Surrogate-model predictions

Pm-3m CsCl(110) on Pna21 CdP2(100) by ML-estimated r2SCAN+rVV10 -> work of separation 0.33 J/m²
Pm-3m ThTe(110) grown on P213 ZrOS(110) by ML-estimated r2SCAN+rVV10 (remark: this method failed a lab check: work of separation) -> work of separation 1.77 J/m²
I4/mmm Y2BiO2(101) grown on Pm-3n Nb3Te(100) by ML-estimated r2SCAN+rVV10 -> work of separation 2.02 J/m²
I4/mcm Ta2Si(112) grown on Pm-3m YAg(111) by ML-estimated r2SCAN+rVV10 -> work of separation 3.51 J/m²
Fd-3m Ge(100) on I-42d ZnSnP2(100) by ML-estimated r2SCAN+rVV10 -> work of separation 1.4 J/m²
Im-3m Na(110) grown on Pnma GdAlO3(100) by ML-estimated r2SCAN+rVV10 (remark: this method failed a lab check: work of separation) -> work of separation 0.53 J/m²
Pnma CuSbS2(001) grown on P63mc CdSe(10-10) by ML-estimated r2SCAN+rVV10 -> work of separation 0.42 J/m²
Pm-3m NbIr3(110) on P4/nmm WO3(001) by ML-estimated r2SCAN+rVV10 (remark: this method failed a lab check: work of separation) -> work of separation 1.53 J/m²
P4/mbm V3B2(110) grown on Fm-3m Ag(100) by ML-estimated r2SCAN+rVV10 -> work of separation 3.23 J/m²
Fm-3m ScSe(100) grown on Pnma GdScO3(001) by ML-estimated r2SCAN+rVV10 (remark: this method failed a lab check: work of separation) -> work of separation 1.28 J/m²
Fm-3m Ir2P(100) grown on Pnma HfSi(001) by ML-estimated r2SCAN+rVV10 -> work of separation 5.11 J/m²
Pnma Ni2Ge(001) grown on I-42d CuBSe2(101) by ML-estimated r2SCAN+rVV10 (remark: this method failed a lab check: work of separation) -> work of separation 2.12 J/m²
R-3m Bi4Se3(0001) grown on F-43m ZnS(111)B by ML-estimated r2SCAN+rVV10 (remark: this method failed a lab check: work of separation) -> work of separation 0.47 J/m²
P-6m2 ZrTe(10-11) grown on Pm-3n Mo3Si(100) by ML-estimated r2SCAN+rVV10 -> work of separation 3.33 J/m²
P63/mmc InGaO3(11-20) grown on P-4m2 InGaAs2(001) [zincblende (100)] by ML-estimated r2SCAN+rVV10 -> work of separation 1.35 J/m²
Ni(111) on LiF(110) (rock salt structure) by ML-estimated r2SCAN+rVV10 (remark: this method failed a lab check: a work of adhesion's change between two substrates) -> work of separation 0.65 J/m²
P63/mmc MoTe2(0001) grown on Immm K2PtS2(011) by ML-estimated r2SCAN+rVV10 -> work of separation 0.3 J/m²
I4/mmm Pt2Si(100) grown on P21/c Pd7Se2(001) by ML-estimated r2SCAN+rVV10 -> work of separation 2.78 J/m²
Cmce Ga(111) on I41/amd Sn(100) by ML-estimated r2SCAN+rVV10 -> work of separation 1.23 J/m²
Pnma SrNbO3(010) grown on P4/nmm CaHBr(001) by ML-estimated r2SCAN+rVV10 (remark: this method failed a lab check: work of separation) -> work of separation 0.83 J/m²
In(101) on a berlinite-structured GaPO4(01−12) substrate by ML-estimated r2SCAN+rVV10 (remark: this method failed a lab check: a work of adhesion's change between two substrates) -> work of separation 0.31 J/m²
P-3m1 ZrTe2(0001) grown on P21 Te2O5(100) by ML-estimated r2SCAN+rVV10 (remark: this method failed a lab check: work of separation) -> work of separation 0.25 J/m²
I4/m Zr5Te4(100) on Pnnm Ti2Se(010) by ML-estimated r2SCAN+rVV10 -> work of separation 1.16 J/m²
P63/mmc Tc(0001) grown on Pnma BaCu2Se2(001) by ML-estimated r2SCAN+rVV10 (remark: this method failed a lab check: work of separation) -> work of separation 2.68 J/m²